Estimated by a model fitted to DFT

InGaO3(0001) [P6_3/mmc] with a ScRh3(111) [Pm-3m] overlayer; ML-predicted r2SCAN+rVV10 (remark: this method failed a lab check: work of separation); work of separation W_sep 2.5 J m-2
I4/mcm CoSn2(101) on P63/mmc Ta4AlC3(0001); ML-predicted r2SCAN+rVV10; work of separation W_sep 3.2 J m-2
NdCd(111) [Pm-3m] with a Ta4AlC3(0001) [P6_3/mmc] overlayer; ML-predicted r2SCAN+rVV10; work of separation W_sep 3.1 J m-2
MgAl2O4(111) [Fd-3m] with a CrCl3(0001) [R-3] overlayer; ML-predicted r2SCAN+rVV10; work of separation W_sep 0.5 J m-2